Machine-learning estimates (not first-principles results).

ML-r2SCAN+rVV10 with HSE06 band edges run on I41/amd BaCu2O2(100) on Pna21 MgSiN2(010) finished: valence band offset Ev(BaCu2O2) − Ev(MgSiN2) = 0.50 eV